Output of a DFT surrogate for real and hypothetical materials.

Calculations on Zn0.1875Cd0.8125Se/Al0.25Ga0.75Sb on GaSb(001) with ML-HSE06 with spin–orbit coupling (remark: this method failed a lab check) yield a valence band step from Al0.25Ga0.75Sb to Zn0.1875Cd0.8125Se of -1.3 eV.

Calculations on In0.6875Ga0.3125As0.8125Sb0.1875/AlSb, pseudomorphic on GaSb(110) with ML-HSE06 with spin–orbit coupling (remark: this method failed a lab check) yield a valence band step from AlSb to In0.6875Ga0.3125As0.8125Sb0.1875 of 0.0 eV.

Calculations on AlAs0.625P0.375/In0.125Al0.5625Ga0.3125P on GaAs(001) with ML-HSE06 with spin–orbit coupling (remark: this method failed a lab check) yield a valence band step from In0.125Al0.5625Ga0.3125P to AlAs0.625P0.375 of 0.0 eV.

With ML-HSE06 with spin–orbit coupling, we obtain for Al0.3125Ga0.6875As0.625Sb0.375/In0.5Al0.3125Ga0.1875P, pseudomorphic on InP(001) (remark: this method failed a lab check) a valence band step from In0.5Al0.3125Ga0.1875P to Al0.3125Ga0.6875As0.625Sb0.375 of 0.7 eV.

With ML-HSE06 with spin–orbit coupling, we obtain for Al0.125Ga0.875As0.375Sb0.625/Si on Si0.03Ge0.97(001) (remark: this method failed a lab check) a valence band step from Si to Al0.125Ga0.875As0.375Sb0.625 of 0.7 eV.

Calculations on In0.5Al0.1875Ga0.3125P/Al0.625Ga0.375As0.8125Sb0.1875, pseudomorphic on GaSb(001) with ML-HSE06 with spin–orbit coupling (remark: this method failed a lab check) yield a valence band step from Al0.625Ga0.375As0.8125Sb0.1875 to In0.5Al0.1875Ga0.3125P of -0.3 eV.

Calculations on In0.875Al0.125As0.875P0.125/InxGa1−xAs (x = 0.25), pseudomorphic on GaSb(001) with ML-HSE06 with spin–orbit coupling (remark: this method failed a lab check) yield a valence band step from In0.25Ga0.75As to In0.875Al0.125As0.875P0.125 of -0.3 eV.

Calculations on InAs1−xPx (x = 0.4375)/ZnS1−xTex (x = 0.625), pseudomorphic on GaAs(001) with ML-HSE06 with spin–orbit coupling (remark: this method failed a lab check) yield a valence band step from ZnS0.375Te0.625 to InAs0.5625P0.4375 of 0.2 eV.